MnMgAuGa (No. 216) / ML-r2SCAN / plasma frequency: 6.21 eV
Fe₆Co₂Ir₄PtAu₃ (No. 36) / ML-r2SCAN / plasma frequency: 3.58 eV
Ti₃AlGa₂ (No. 15) / ML-r2SCAN / plasma frequency: 2.75 eV
SrMnIrP₂ (No. 28) / ML-r2SCAN / plasma frequency: 2.09 eV
Sc₅NbSb₂ (No. 87) / ML-r2SCAN / plasma frequency: 1.90 eV
TiPd₅Zn₂ (No. 12) / ML-r2SCAN / plasma frequency: 3.30 eV
Zr₂AgGa₂ (No. 55) / ML-r2SCAN / plasma frequency: 2.74 eV
MgAg8BAu11 (P4mm) / ML-r2SCAN / plasma frequency: 6.27 eV
Mo5N4 (Pmmn) / ML-r2SCAN / plasma frequency: 3.48 eV
Ti₅In₂SnMoRh₃ (No. 139) / ML-r2SCAN / plasma frequency: 2.03 eV
PtCrO4 (I41md) / ML-r2SCAN / plasma frequency: 1.53 eV
Sc₅Sn₂S₂ (No. 64) / ML-r2SCAN / plasma frequency: 1.95 eV
Hf₁₀Al₆C (No. 162) / ML-r2SCAN / plasma frequency: 2.60 eV
La₃Y₃Co₃Ni₁₄Sn₂ (No. 166) / ML-r2SCAN / plasma frequency: 1.93 eV
SnPd₁₂W₂Au (No. 160) / ML-r2SCAN / plasma frequency: 2.92 eV
BaCaInGa (No. 216) / ML-r2SCAN / plasma frequency: 4.58 eV